Surrogate-model predictions

polar orthorhombic HfO2, Fe_i defect next to Cu at an interstitial site by estimated HSE06 -> pair binding energy at total charge +1 0.43 eV